ML-r2SCAN gives sodium holmium fluoride (NaHoF4) [No. 140] a formation energy of -3.90 eV/atom.

ML-r2SCAN predicts that Rb2NaMn2Ni3Pd2O14 [No. 2] has a formation energy of -1.35 eV/atom.

ML-r2SCAN+U predicts that CuMnO3 [No. 7] has a formation energy of -1.40 eV/atom.

ML-r2SCAN predicts that PdPtTeO6 [No. 163] has a formation energy of -0.72 eV/atom.

ML-r2SCAN+U gives CoMn5O12 [No. 12] a formation energy of -1.56 eV/atom.

ML-HSE06 gives NaBeSb [No. 194] a formation energy of -0.30 eV/atom.

ML-r2SCAN+U gives GaCrO3 [No. 148] a formation energy of -2.25 eV/atom.

ML-r2SCAN gives In3AlO3 [No. 36] a formation energy of -1.73 eV/atom.

ML-r2SCAN gives La2ScIn2Ag4 [No. 148] a formation energy of -0.36 eV/atom.

ML-r2SCAN+rVV10 gives Ag2InRuO6 [P1] a formation energy of -0.89 eV/atom.

ML-r2SCAN+rVV10 predicts that LaTi2C2H [No. 164] has a formation energy of -0.70 eV/atom.

ML-r2SCAN+rVV10 gives HgGa2S2 [No. 12] a formation energy of -0.56 eV/atom.

ML-HSE06 gives La2Y3N6 [No. 15] a formation energy of -1.29 eV/atom.

ML-r2SCAN gives La3GdY2Sc6S12 [Amm2] a formation energy of -2.20 eV/atom.

ML-r2SCAN+rVV10 gives La2Hf2Pd5 [No. 15] a formation energy of -0.77 eV/atom.

ML-r2SCAN predicts that Sr7MgPt8O28 [No. 1] has a formation energy of -1.53 eV/atom.